# ML estimates for materials that may not exist

With ML-DFT-HSE06, we obtain for LiCl₅ (Cm, No. 8) an estimated bandgap energy of 3.21 eV.
Calculations on BeCd₂BN₃ (Cmmm, No. 65) with ML-DD-r²SCANH with spin-orbit coupling yield an estimated bandgap energy of 1.86 eV.
Calculations on BiH₉Ir₃Pd₅ (Pm, No. 6) with ML-DFT-HSE06 yield an estimated bandgap energy of 0.00 eV.
With ML-DFT-HSE06, we obtain for Tl₂In₁₀Ge₃Te₁₉ (C2, No. 5) an estimated bandgap energy of 1.40 eV.
Calculations on C₁₅H₉ClS₂ (P-1, No. 2) with ML-DFT-HSE06 yield an estimated bandgap energy of 2.63 eV.
With ML-evGW0, we obtain for Na₂SnO₃ (disodium tin trioxide) (P2₁2₁2₁, No. 19) an estimated bandgap energy of 5.06 eV.
Calculations on Mn₃Re₂O₁₀ (R-3m, No. 166) with an ML model of an optimally tuned hybrid with spin-orbit coupling yield an estimated bandgap energy of 3.44 eV.
With ML-DFT-HSE06, we obtain for CrAg₄Bi₂Sb₄ (C2/m, No. 12) an estimated bandgap energy of 0.00 eV.
With ML-DFT-HSE06, we obtain for InGa₅Sn₄ (P4/mmm, No. 123) an estimated bandgap energy of 0.00 eV.
With ML-DFT-HSE06, we obtain for K₂LiSb₃O₉ (Pn-3, No. 201) an estimated bandgap energy of 3.78 eV.
Calculations on NaSr₂Ga(CN₂)₄ (Pban, No. 50) with ML-HSEsol yield an estimated bandgap energy of 4.79 eV.
With ML-DFT-HSE06, we obtain for Fe₂MoO₆ (P6₃/mmc, No. 194) an estimated bandgap energy of 2.96 eV.
Calculations on La₂RuOsP₂O₂ (P-4m2, No. 115) with ML-DFT-HSE06 yield an estimated bandgap energy of 0.00 eV.
Calculations on C11H19NO4 (P1) with ML-DFT-HSE06 yield an estimated bandgap energy of 6.13 eV.
With ML-DFT-HSE06, we obtain for ScTiCN (P4/mmm, No. 123) an estimated bandgap energy of 0.00 eV.
Calculations on Sr₂AsCl (R-3m, No. 166) with ML-HSEsol yield an estimated bandgap energy of 1.95 eV.